Estimated by a model fitted to DFT

ML-predicted r2SCAN+rVV10 predicts that the P6_3/mmc Be(0001)/I4/mmm MoSi2(110) interface has an interface separation energy of 3.06 J m-2.